MgPt2GeS4 in I-4, interstitial Pt diffusion, ion charge: 1, path: the easiest by ML-HSE06 on a learned potential's paths -> migration energy 0.74 eV